Estimated by a model fitted to DFT

At the ML-predicted r²SCAN+rVV10 level, TaAs2(10-1) (C2/m) on top of Hf2Si(101) (I4/mcm) shows a work of separation of 2.52 J/m².
According to ML-predicted r²SCAN+rVV10, ScAlO3(001) (Pnma) on top of SrO2(001) (I4/mmm) has a work of separation of 0.94 J/m².
According to ML-predicted r²SCAN+rVV10, VH2(111) (Fm-3m) on top of BeO(0001)B (P63mc) (remark: this method failed a lab check: work of separation) has a work of separation of 0.79 J/m².
According to ML-predicted r²SCAN+rVV10, Ti2GaN(10-10) (P63/mmc) on top of TiS2(0001) (P-3m1) (remark: this method failed a lab check: work of separation) has a work of separation of 1.28 J/m².